Estimated by a model fitted to DFT

I4/mcm Ta5Ge3(110) on Fm-3m RbH(110) by estimated r2SCAN+rVV10 (remark: this method failed a lab check: work of separation) → work of separation per unit area 1.24 J/m^2
film of LiPd(10-10) [P-6m2] on TiSe(10-10) [P6_3/mmc] by estimated r2SCAN+rVV10 → work of separation per unit area 1.81 J/m^2
film of V(110) on SrVO3(110) (cubic perovskite type) by estimated r2SCAN+rVV10 (remark: this method has passed no lab check, and failed one on pairs that react) → interface separation energy 3.08 J/m^2
film of MoP(10-10) [P-6m2] on TmNiSb(100) [F-43m] by estimated r2SCAN+rVV10 (remark: this method failed a lab check: work of separation) → work of separation per unit area 2.55 J/m^2
film of Mg(0001) [P6_3/mmc] on Ir2Si(010) [Pnma] by estimated r2SCAN+rVV10 → work of separation per unit area 3.21 J/m^2
film of Y(0001) on NiGe(011) (MnP type) by estimated r2SCAN+rVV10 (remark: this method has passed no lab check, and failed one on pairs that react) → interface separation energy 3.25 J/m^2
film of CuZn(110) on In2O3(01−12) (corundum structure) by estimated r2SCAN+rVV10 (remark: this method failed a lab check: a work of adhesion's change between two substrates) → interface separation energy 1.55 J/m^2
film of RuO2(110) [P4_2/mnm] on YSi(010) [Cmcm] by estimated r2SCAN+rVV10 → work of separation per unit area 3.31 J/m^2
film of SrMoO4(001) [I4_1/a] on PdS2(001) [Pbca] by estimated r2SCAN+rVV10 → work of separation per unit area 0.48 J/m^2
film of Cd(0001) [P6_3/mmc] on ScRh3(111) [Pm-3m] by estimated r2SCAN+rVV10 → work of separation per unit area 2.6 J/m^2
P4/nmm LaSF(001) on R-3m CuAlO2(01-12) by estimated r2SCAN+rVV10 → work of separation per unit area 0.59 J/m^2
Ni(001) on VSi2(0001) (C40 structure) by estimated r2SCAN+rVV10 (remark: this method has passed no lab check, and failed one on pairs that react) → interface separation energy 4.92 J/m^2
film of Pt2B(10-10) [P6_3/mmc] on ScAl3(111) [Pm-3m] by estimated r2SCAN+rVV10 → work of separation per unit area 3.61 J/m^2
CuZn(110) on NiGe(210) (MnP structure) by estimated r2SCAN+rVV10 (remark: this method has passed no lab check, and failed one on pairs that react) → interface separation energy 2.4 J/m^2
film of GaAs(111)A [F-43m] on NaHoS2(0001) [R-3m] by estimated r2SCAN+rVV10 → work of separation per unit area 0.6 J/m^2
R-3m RbErO2(0001) on R-3m NaErS2(0001) by estimated r2SCAN+rVV10 → work of separation per unit area 1.01 J/m^2
film of SrAg5(11-21) [P6/mmm] on Pa(101) [I4/mmm] by estimated r2SCAN+rVV10 → work of separation per unit area 2.44 J/m^2
film of ScAl3(100) [Pm-3m] on FeSe2(101) [Pnnm] by estimated r2SCAN+rVV10 (remark: this method failed a lab check: work of separation) → work of separation per unit area 2.1 J/m^2
film of In(101) [I4/mmm] on Nb(111) [Im-3m] by estimated r2SCAN+rVV10 → work of separation per unit area 2.92 J/m^2
film of V2C(110) [Pbcn] on ScNbO4(010) [P2/c] by estimated r2SCAN+rVV10 (remark: this method failed a lab check: work of separation) → work of separation per unit area 2.27 J/m^2
film of TiAl(101) [P4/mmm] on Nb3Si2(111) [P4/mbm] by estimated r2SCAN+rVV10 → work of separation per unit area 3.64 J/m^2
film of SnTe(100) [Fm-3m] on KBr(100) [Fm-3m] by estimated r2SCAN+rVV10 → work of separation per unit area 0.34 J/m^2
film of Ca3WO6(10-1) [P2_1/c] on MgTe2(110) [Pa-3] by estimated r2SCAN+rVV10 → work of separation per unit area 0.91 J/m^2
film of W(100) [Im-3m] on Ti2InN(0001) [P6_3/mmc] by estimated r2SCAN+rVV10 → work of separation per unit area 5.1 J/m^2
film of LaCu2(10-10) [P6/mmm] on Bi2Te3(0001) [R-3m] by estimated r2SCAN+rVV10 (remark: this method failed a lab check: work of separation) → work of separation per unit area 2.03 J/m^2
film of Sr(0001) [P6_3/mmc] on Co2AlSi2(0001) [P-3m1] by estimated r2SCAN+rVV10 → work of separation per unit area 2.14 J/m^2
film of AlGaN2(010) [Pmc2_1] [wurtzite (10-10)] on MnPS3(001) [C2/m] by estimated r2SCAN+rVV10 → work of separation per unit area 0.52 J/m^2
film of NbGa3(001) [I4/mmm] on RbLaO2(0001) [R-3m] by estimated r2SCAN+rVV10 (remark: this method failed a lab check: work of separation) → work of separation per unit area 0.39 J/m^2
Fm-3m Al(100) on Pbam PbZrO3(011) by estimated r2SCAN+rVV10 (remark: this method failed a lab check: work of separation) → work of separation per unit area 1.46 J/m^2
film of In(110) [I4/mmm] on Re(10-10) [P6_3/mmc] by estimated r2SCAN+rVV10 → work of separation per unit area 2.83 J/m^2
film of Pd3S(001) [Cmcm] on PtIn2(110) [Fm-3m] by estimated r2SCAN+rVV10 → work of separation per unit area 2.49 J/m^2
film of WC(11-20) [P-6m2] on NiSi(001) [Pnma] by estimated r2SCAN+rVV10 → work of separation per unit area 4.59 J/m^2